These calculated values have been blurred a little, so none is exact.

If you need the shift of the band offsets (In0.5Al0.5As less InP) for Al- or In-site Ga at the In0.5Al0.5As-on-InP(001) interface (1.43×10¹⁴ atoms/cm²), approximate DFT-HSE06 gives 0.0 eV.
Estimated electron barrier for the fcc Rh(100)/tetragonal BaHfN2(001) interface (remark: this method failed a lab check: a barrier's change between two metals on one substrate) (approximate r²SCAN+rVV10 with HSE06 band edges): about 1.4 eV.
For Vac(Te)-Vac(Te) in zincblende cadmium telluride (F-43m), we find the approximate DFT-HSE06 metastable transition level above valence band (+4/+3) to be about 0.9 eV.
When Si migration by the vacancy mechanism in Al (Fm-3m, fcc, on Al's site, paired with a vacancy of Al) is treated with approximate DFT-r2SCAN, the activation energy of diffusion is about 1.63 eV.
Evaluating the valence band offset (AlAs less GaAs) for the interface between AlAs and the GaAs(001) substrate with approximate DFT-r2SCAN gives -0.44 eV.
With the approximate r²SCAN (VASP, relaxed, spin orbit: False) functional, the segregation energy from the bulk for the Si/amorphous Ti0.50Si0.50 interface (sample 3) with In in place of Si at site 4 of layer 2 (neighboring atoms: 2 Ti and 4 Si) works out to -1.47 eV.
With the approximate DFT-HSE06 functional, the transition level above valence band (+2/+1) for the point defect Mg(Ti) in anatase titanium dioxide (I4_1/amd) (remark: the host may rearrange around Mg_Ti(+2); the host may rearrange around Mg_Ti(+1)) works out to 0.18 eV.
Approximate DFT-r2SCAN | Sn migration by the vacancy mechanism in ZnS (F-43m, zinc-blende, on Zn's site, paired with a vacancy of Zn, charge 0) | migration barrier (in all three dimensions) | 1.09 eV
Our approximate DFT-r2SCAN estimate of the energy relative to the main interface site (in place of Si, in the first atomic layer of Si0.75Ge0.25) for Al in place of Ge or Si at the interface of Si on Si0.75Ge0.25(001) (1.66×10¹⁴ per cm²) (remark: the alloy is an ordered stand-in) is 0.07 eV.
The table lists the approximate DFT-r2SCAN lowest energy found relative to the nearest pair (charge +2, 4.37 Å apart) for Hf(Al)-Zr(Al) in wurtzite aluminum nitride as -0.17 eV.
Note on F(O)-Ti(Zr) in monoclinic zirconium dioxide: binding energy (positive if they attract) (F_O(+1) + Ti_Zr(-1) → F_O–Ti_Zr(0)) with approximate DFT-HSE06 is 0.4 eV.
In the case of the interface between the GaAs film and the Ge(001) substrate, the conduction band offset (GaAs less Ge) from approximate DFT-HSE06 is -0.3 eV.
Within approximate DFT-r2SCAN, the migration barrier (along [1 0 0]) for Pt hopping between interstitial positions in ordered Hf0.5Zr0.5O2 (Pc, ordered ferroelectric, +2 charge state) comes to about 1.98 eV.
This section concerns a bilayer with GaGeTe on top of In2Se3-oct (remark: unreliable, as it has next to no gap), whose electron barrier from the lower sheet into the upper in approximate r²SCAN+rVV10 with HSE06 band edges is 1.39 eV.
Evaluating the migration barrier (in all three dimensions) for K hopping between interstitial positions in gallium antimonide (F-43m, zinc-blende, +1 charge state) with approximate DFT-HSE06 gives about 1.68 eV.
The table lists the approximate DFT-r2SCAN transition level above valence band (-2/-3) for In(Ga)-Vac(Ga) in beta-gallium(III) oxide (remark: In_Ga–v_Ga(-3) may not be converged; In_Ga–v_Ga can rearrange into a lower defect) as about 2.2 eV.
